C₆H₁₉N₄O₇As [P2₁, monoclinic] was studied in ML-r2SCAN+rVV10 shifted to the HSE06 gap, where its efficiency of an ideal solar cell 0.5 μm thick by direct absorption equals 0.0 %.

Within ML-r2SCAN shifted to the HSE06 gap with spin–orbit coupling, Cs3ICl2 [P-3m1] is found to have an efficiency of an ideal solar cell 0.5 μm thick by direct absorption of 0.0 %.

Within ML-r2SCAN+rVV10 shifted to the HSE06 gap, Ga₂GeS₆ [C2/c, monoclinic] is found to have an efficiency of an ideal solar cell 0.5 μm thick by direct absorption of 2.9 %.

N₃O₃YZr₃ [Ama2, orthorhombic] was studied in ML-r2SCAN shifted to the HSE06 gap with spin–orbit coupling, where its efficiency of an ideal solar cell 0.5 μm thick by direct absorption equals 3.3 %.

Within ML-r2SCAN+U shifted to the HSE06 gap, InO₆TeY [P3̄1c, trigonal] is found to have an efficiency of an ideal solar cell 0.5 μm thick by direct absorption of 0.0 %.

CaSnO₃ (calcium tin oxide) [P4mm, tetragonal] was studied in ML-r2SCAN shifted to the HSE06 gap, where its efficiency of an ideal solar cell 0.5 μm thick by direct absorption equals 0.0 %.

BeCs₃ScSnTe₅ [P1̄, triclinic] was studied in ML-r2SCAN shifted to the HSE06 gap with spin–orbit coupling, where its efficiency of an ideal solar cell 0.5 μm thick by direct absorption equals 21.2 %.

Within ML-r2SCAN shifted to the HSE06 gap, La₂LiO₆V [P2₁/c, monoclinic] is found to have an efficiency of an ideal solar cell 0.5 μm thick by direct absorption of 0.7 %.

Ag₃AuSe₂ [Ibam, orthorhombic] was studied in ML-r2SCAN shifted to the HSE06 gap, where its efficiency of an ideal solar cell 0.5 μm thick by direct absorption equals 19.1 %.

FrNaRu2O8 [C2/m] was studied in ML-r2SCAN shifted to the HSE06 gap, where its efficiency of an ideal solar cell 0.5 μm thick by direct absorption equals 20.3 %.

Rb2As2Te3 [C2/m] was studied in ML-r2SCAN+rVV10 shifted to the HSE06 gap, where its efficiency of an ideal solar cell 0.5 μm thick by direct absorption equals 25.4 %.

Within ML-r2SCAN+rVV10 shifted to the HSE06 gap, Cl₆GeRb₂ [Fm3̄m, cubic] is found to have an efficiency of an ideal solar cell 0.5 μm thick by direct absorption of 0.6 %.

Within ML-r2SCAN+rVV10 shifted to the HSE06 gap, Cs₂La₂LiTe₆ [C2/m, monoclinic] is found to have an efficiency of an ideal solar cell 0.5 μm thick by direct absorption of 17.9 %.

Within ML-r2SCAN+U shifted to the HSE06 gap, KFe(HCO₂)₃ [P1̄, triclinic] is found to have an efficiency of an ideal solar cell 0.5 μm thick by direct absorption of 0.3 %.

ClIS₂Sc₂ [Pmm2, orthorhombic] was studied in ML-r2SCAN+rVV10 shifted to the HSE06 gap, where its efficiency of an ideal solar cell 0.5 μm thick by direct absorption equals 5.9 %.

BiF₆Fr₂Tl [Fm3̄m, cubic] was studied in ML-r2SCAN shifted to the HSE06 gap with spin–orbit coupling, where its efficiency of an ideal solar cell 0.5 μm thick by direct absorption equals 3.0 %.

Within ML-r2SCAN shifted to the HSE06 gap, Ba₃CaO₁₂Ti₄ [C2, monoclinic] is found to have an efficiency of an ideal solar cell 0.5 μm thick by direct absorption of 0.1 %.

Within ML-r2SCAN shifted to the HSE06 gap, NbO(PaO4) [Pna21] is found to have an efficiency of an ideal solar cell 0.5 μm thick by direct absorption of 0.0 %.

Ag₂Cs₆Cu₃LiO₆ [P1̄, triclinic] was studied in ML-r2SCAN shifted to the HSE06 gap, where its efficiency of an ideal solar cell 0.5 μm thick by direct absorption equals 6.3 %.

AgCuF₆Mg [C2/c, monoclinic] was studied in ML-r2SCAN shifted to the HSE06 gap, where its efficiency of an ideal solar cell 0.5 μm thick by direct absorption equals 18.9 %.

Br₅Fr₄Rb [Immm, orthorhombic] was studied in ML-r2SCAN shifted to the HSE06 gap with spin–orbit coupling, where its efficiency of an ideal solar cell 0.5 μm thick by direct absorption equals 0.0 %.

Within ML-r2SCAN shifted to the HSE06 gap, LuO₆Rb₃Tl₂ [P3̄m1, trigonal] is found to have an efficiency of an ideal solar cell 0.5 μm thick by direct absorption of 8.8 %.

Cu₃S₂TaTe₂ [Cmm2, orthorhombic] was studied in ML-r2SCAN+rVV10 shifted to the HSE06 gap, where its efficiency of an ideal solar cell 0.5 μm thick by direct absorption equals 7.5 %.

Be₃Te₅Zn₂ [P2₁, monoclinic] was studied in ML-r2SCAN shifted to the HSE06 gap, where its efficiency of an ideal solar cell 0.5 μm thick by direct absorption equals 1.9 %.